{"formula": "KSiTe₂Ti₂", "sg": "P3̄m1", "xc": "ML-r²SCAN+rVV10", "estimated band gap [eV]": 0.0}
{"formula": "BaRuSi₂Sn", "sg": "I4mm", "xc": "ML-r²SCAN", "estimated band gap [eV]": 0.0}
{"formula": "rhombohedral RbPrSe₂ (0001)/trigonal BaMg₂Sb₂ (0001) interface, lattice match 2", "xc": "ML-r²SCAN+rVV10 with HSE06 band edges", "remark": "4f levels left out", "valence offset (film less substrate) [eV]": 0.9}
{"formula": "Ga₁₅Mo₃Rh₂₀Ru₂", "sg": "I4/mmm", "xc": "ML-r²SCAN", "plasma frequency [eV]": 2.9}
{"formula": "Be₄SeTe₃", "sg": "P4̄3m", "case": "missing tellurium atom, growth conditions most conducive to defect formation", "xc": "ML-r²SCAN+rVV10 with HSE06 band edges", "remark": "further charges may be stable", "formation energy with Fermi level in mid gap [eV]": 3.6}
{"formula": "Ca2Bi2O2Se3", "sg": "C2/m", "case": "Se vacancy, in the growth that favours it most", "xc": "ML-r²SCAN with HSE06 band edges", "remark": "further charges may be stable", "formation energy with Fermi level in mid gap [eV]": 1.1}
{"formula": "P63/mmc PtSb(10-10) on Fd-3m ZnGa2O4(100)", "xc": "ML-r²SCAN+rVV10 with HSE06 band edges", "remark": "this method failed a lab check", "electron barrier [eV]": 0.7}
{"formula": "Ge₂Mg₆Sc", "sg": "P3₁12", "xc": "ML-r²SCAN", "energy of formation [eV/atom]": -0.2}
{"formula": "Cu₃Hf₂Rh₃Ti", "sg": "F4̄3m", "xc": "ML-r²SCAN", "energy of formation [eV/atom]": -0.5}
{"formula": "CoSnF7", "sg": "Pnna", "case": "(010) surface, from the bulk band edges", "xc": "ML-HSE06", "ionization energy [eV]": 11.6}
{"formula": "(110)-oriented HfO₇Ta₂ surface", "sg": "Pna2₁", "xc": "ML-BEEF-vdW, on RPBE's structures", "adsorption energy of O by BEEF-vdW [eV]": 2.4}
{"formula": "La₂PtRh", "sg": "P2₁/m", "xc": "ML-r²SCAN", "plasma frequency [eV]": 4.5}
{"formula": "BaGaGeSr", "sg": "Amm2", "xc": "ML-r²SCAN", "plasma frequency [eV]": 2.0}
{"formula": "(311)-oriented B₂TaTc surface", "sg": "Fm3̄m", "xc": "ML-PBEsol", "work function [eV]": 4.3}
{"formula": "P₀.₅Co₀.₂₈B₀.₁₅Zr₀.₀₇ glass", "xc": "ML-r²SCAN", "remark": "a learned potential made the glass", "density [g/cm³]": 5.2}
{"formula": "B₀.₇₄Al₀.₂₆O₁.₅ glass", "xc": "ML-r²SCAN with HSE06's shift", "remark": "a learned potential made the glass; this method failed a lab check", "estimated Tauc gap [eV]": 7.3}
{"formula": "RuV2C", "sg": "Cmcm", "xc": "ML-r²SCAN", "bulk modulus [GPa]": 286}
{"formula": "1L GaTe supported on Tl (0001)", "xc": "ML-r²SCAN+rVV10 with HSE06 band edges", "remark": "this method failed a lab check", "electron barrier [eV]": 0.3}
{"formula": "(101)-oriented GaSb surface", "sg": "P4̄2₁m", "xc": "ML-r²SCAN+rVV10", "ionization energy [eV]": 4.7}
{"formula": "GaAs₀.₀₆₂₅Sb₀.₉₃₇₅/GaAs₀.₆₂₅Sb₀.₃₇₅ heterojunction on a (001) InP substrate", "xc": "ML-HSE06+SOC", "remark": "this method failed a lab check", "hole barrier from the first layer into the second [eV]": 0.4}
{"formula": "O-terminated diamond (111)/CuAl interface", "xc": "ML-r²SCAN", "interface energy [J/m²]": -5.7}
{"formula": "S₂Se₆ThW₆", "sg": "R3̄", "xc": "ML-r²SCAN+rVV10", "energy of formation [eV/atom]": -0.8}
{"formula": "cubic KMgH₃ (110)/tetragonal CuGaSe₂ (110) interface", "xc": "ML-r²SCAN+rVV10 with HSE06 band edges", "valence offset (film less substrate) [eV]": -2.1}
{"formula": "1L WSe₂/amorphous Ta₀.₇B₀.₃O₂.₂ interface", "xc": "ML-r²SCAN with hybrid band edges", "remark": "a learned potential made the glass; this method failed a lab check", "electron barrier [eV]": 0.3}